Approximate values from a learned model (not first-principles results)

ML-r2SCAN meta-GGA run on amorphous Si55Al35Y10 oxynitride with 33% N (remark: a learned potential made the glass) finished: ΔE_form = -2.39 eV atom⁻¹